{"formula": "crystalline WZrC2 on amorphous ZrO2 with 2 O/nm² between them", "xc": "ML-DFT (r2SCAN)", "remark": "a learned potential made the glass; this method failed a lab check", "eWF [eV]": 4.47}